Estimates, from a fitted model

For each compound: ML-estimated work function Φ [eV]; ML-estimated volume per atom V₀ [Å³]
Hg<sub>3</sub>Se<sub>2</sub>F<sub>2</sub> | 5.27, 20.7
Al<sub>6</sub>As | 4.38, 18.42
Y0.8Ca0.2B6 | 4.43, 9.83
Fe<sub>0.2</sub>Co<sub>0.8</sub> | 4.65, 11.38
GaO6 | 6.11, 13.65
SmTi3 | 3.48, 20.7
La<sub>0.65</sub>Sr<sub>0.35</sub>B<sub>6</sub> | 2.56, 10.24
ZrSbTeCl<sub>5</sub> | 5.38, 29.6
SeSi | 4.97, 24.2
Ge0.36Si0.64 (space group Fd-3m) | 4.90, 20.9
V<sub>2</sub>Se<sub>3</sub> | 4.91, 18.57
Sr3Nd2Mg6 | 2.99, 32.5
Gd<sub>5</sub>Si<sub>2.42</sub>Ge<sub>1.58</sub> | 3.31, 24.3
Cu<sub>3</sub>BaO | 2.98, 17.21
CoGe2 | 4.76, 14.39
GdS<sub>6</sub> | 4.72, 23.5
Se<sub>0.58</sub>Te<sub>0.42</sub> | 4.99, 28.9
La<sub>1.62</sub>Sr<sub>1.38</sub>Mn<sub>2</sub>O<sub>7</sub> | 3.87, 12.80
CuCSO | 5.26, 15.94
CrSbSe<sub>4</sub> | 4.95, 23.4
CsCuSeI | 4.29, 34.8
Pr2Te2S | 4.38, 30.0
AgBi(HfSe<sub>3</sub>)<sub>2</sub> | 5.21, 25.0
Ca2LiCI3N2 | 4.38, 24.8
Te2BiCu | 4.97, 28.4
KPdBr<sub>3</sub> | 4.94, 29.6
K3LaBr6 | 3.82, 36.8
Sb<sub>2</sub>Te<sub>2</sub>Se<sub>0.4</sub>S<sub>0.6</sub> | 5.00, 29.8
CsGaBr<sub>4</sub> | 4.62, 37.4
NbAu<sub>3</sub> (space group Pmmn) | 4.94, 16.80
ZrNF | 4.33, 12.38
ZrMnPd | 3.85, 17.02